{"compound": "Cu(110)/monolayer ZrS3 junction", "method": "ML-r²SCAN+rVV10 with HSE06 band edges", "remark": "this method failed a lab check", "Φ_Bn [eV]": 0.22}
{"compound": "a-Si-Y-O-N (cation ratio Si:Y = 81:19, N/(N+O) = 0.57)", "method": "ML-r²SCAN+rVV10", "remark": "a learned potential made the glass", "formation energy [eV/atom]": -2.00}
{"compound": "amorphous Ni–Y–Zr alloy (75 at.% Ni, 17 at.% Y and 8 at.% Zr)", "method": "ML-DFT (r2SCAN)", "remark": "a learned potential made the glass", "dens. [g/cm^3]": 7.73}
{"compound": "a-AlYHfOx (Al:Y:Hf = 52:38:10)", "method": "ML-r²SCAN+rVV10", "remark": "a learned potential made the glass", "elastic modulus [GPa]": 129}
{"compound": "C9H6N2OS2", "space_group": "P-1", "method": "ML-DFT (r2SCAN)", "shear modulus G [GPa]": 5.2}
{"compound": "Ca8AgB8Rh7", "space_group": "Pm", "system": "B and Rh on each other's sites, charge: 0", "method": "ML-DFT (r2SCAN)", "close anti-site pair energy [eV]": 1.79}
{"compound": "amorphous Sb86Ti9Mg5 oxide", "method": "ML-DFT (r2SCAN)", "remark": "a learned potential made the glass", "formation energy [eV/atom]": -1.91}
{"compound": "RuRh6Pt", "space_group": "Cmmm", "method": "ML-DFT (r2SCAN)", "formation energy from the elements [eV/atom]": 0.00}
{"compound": "Mg2TiGeP4", "space_group": "I-4", "system": "neutral P vacancy, P-rich", "method": "ML-DFT (r2SCAN)", "E_f [eV]": 2.41}
{"compound": "a-Si-Nb-O-N (cation ratio Si:Nb = 82:18, N/(N+O) = 0.75)", "method": "ML-DFT (r2SCAN)", "remark": "a learned potential made the glass", "static relative permittivity": 10.3}
{"compound": "Cu2WO6", "space_group": "P42/mnm", "system": "(201) facet", "method": "ML-DFT (r2SCAN)", "ionisation energy [eV]": 6.99}
{"compound": "Zr3MoRuGa", "space_group": "P3m1", "system": "(11-20) facet", "method": "ML-DFT (r2SCAN)", "WF [eV]": 4.11}
{"compound": "amorphous Ge18As22Se43S17", "method": "ML-r²SCAN+rVV10", "remark": "a learned potential made the glass", "dens. [g/cm^3]": 3.92}
{"compound": "Yb12CoTa3O28", "space_group": "C2", "method": "ML-PBE0", "estimated band gap [eV]": 3.58}
{"compound": "amorphous Ga58La42 oxide", "method": "an ML model of a learned potential", "dens. [g/cm^3]": 5.15}
{"compound": "Li6WN4", "space_group": "P42/nmc", "system": "point defect H(i)", "method": "ML-hybrid DFT (HSE06)", "remark": "further charges may be stable", "(0/-) CTL above the VBM [eV]": 3.21}